Surrogate-model predictions

Formula; Theory; Remark; Ideal work of separation [J m-2]
α-Ta(110) grown on cubic KBr(100); surrogate r2SCAN+rVV10; this method failed a lab check: work of separation; 0.4